cubic SrPd₂(100)/rhombohedral Ni₃Se₂(101̄1) by ML-r²SCAN+rVV10 (remark: this method failed a lab check) -> work of separation 1.86 J/m²
body-centered tetragonal In(110)/cubic TiPtGe(110) by ML-r²SCAN+rVV10 (remark: this method failed a lab check) -> work of separation 2.18 J/m²
trigonal CaCd₂Sb₂(0001)/aragonite-type LaBO₃(100) by ML-r²SCAN+rVV10 (remark: this method failed a lab check) -> work of separation 0.75 J/m²
P6/mmm BaAg5(10-10) on P42/m PdS(001) by ML-r²SCAN+rVV10 (remark: this method failed a lab check) -> work of separation 1.99 J/m²
bcc Na(110)/tetragonal AgLaOS(001) by ML-r²SCAN+rVV10 (remark: this method failed a lab check) -> work of separation 1.48 J/m²
tetragonal MoSi₂(001)/cubic CdS(100) by ML-r²SCAN+rVV10 (remark: this method failed a lab check) -> work of separation 1.42 J/m²
cubic CsF(100)/cubic SrMnO₃(100) by ML-r²SCAN+rVV10 (remark: this method failed a lab check) -> work of separation 1.63 J/m²
orthorhombic OsAs₂(010)/rhombohedral LiCoO₂(101̄4) by ML-r²SCAN+rVV10 (remark: this method failed a lab check) -> work of separation 1.02 J/m²